Predictions of a model fitted to DFT for materials that may not exist (not simulated directly).

Calculations on ZnSn₂Sb₂ (No. 166) with ML-r2SCAN+rVV10 yield a bulk modulus B0 of 52 GPa.

Calculations on KCoO₂ (No. 115) with ML-r2SCAN+U yield a bulk modulus B0 of 67 GPa.